Estimates, from a fitted model

Columns: ML-estimated lattice constant a [Å]; ML-estimated Debye temperature θ_D [K]; ML-estimated linear coefficient of thermal expansion [10⁻⁶/K]
In2Zn5Se8 (F-43m, no. 216), 5.91, 234, 8.5
ZrAl2.4Rh0.6 (I4/mmm), 5.97, 439, 11.3
Gd4Si2Te3O7 (I4_1/amd, no. 141), 7.2, 296, 10.8
Ca0.38Y0.22F2.62 (Fm-3m, no. 225), 8.0, 278, 18.7
NiLaSe2 (P4/mmm, no. 123), 4.28, 259, 16.8
Co8Tm21Sb7C12 (Fm-3m, no. 225), 7.6, 296, 9.1
Mo0.51Hf0.49 (Im-3m, no. 229), 3.17, 250, 7.0
Al2TbBrO4 (P4/mmm, no. 123), 5.47, 460, 10.3
Zn2HoRbCl2O3 (R32, no. 155), 4.69, 241, 16.4
BiLi3Se3 (P2_13, no. 198), 8.5, 217, 22.7
CaHgGe (P63/mmc), 4.82, 226, 18.3
AlLuSi (P6_3mc, no. 186), 4.14, 373, 11.6
Zn0.16Mg0.84Te (P6_3mc, no. 186), 4.60, 196, 5.5
Zr4K3SrO12 (Im-3, no. 204), 5.87, 542, 9.1
Rh3AlC (Pm-3m, no. 221), 3.78, 404, 8.9
Nb3TiSi2 (P6/mmm, no. 191), 6.6, 525, 8.0
Pt3Ni (Fm-3m, no. 225), 4.24, 282, 10.8
K8IF6Cs2O3Os (P-42_1m, no. 113), 8.6, 206, 28.6
Mo0.2Nb0.2Ta0.2Ti0.2W0.2Si1.9O0.1 (P6222), 5.16, 597, 8.6
BaFe2Sb2 (I4/mmm), 4.22, 243, 15.0
Co3Sn2Se0.81S1.19 (R-3m, no. 166), 5.32, 316, 13.7
CaNdFeCuO5 (P4mm), 3.80, 429, 12.8
CoIn8La2 (P4/mmm, no. 123), 4.67, 217, 16.6
KCdAs (P4/nmm), 4.54, 222, 24.4